Machine-learning estimates, not calculations

Within ML-r2SCAN+rVV10, the TbZn (110)/GdNbO4 (010) interface (remark: this method failed a lab check: work of separation) is found to have a work of separation of 1.4 J/m².
Within ML-r2SCAN+rVV10, the Bi (0001)/HfIr3 (100) interface is found to have a work of separation of 2.76 J/m².